Approximate values from a learned model for materials that may not exist.

We ran ML-r2SCAN with HSE06's shift on amorphous Zr0.6Bi0.4O1.2N0.4 (remark: a learned potential made the glass; this method failed a lab check) and found that its estimated Tauc gap energy E_T is 2.91 eV.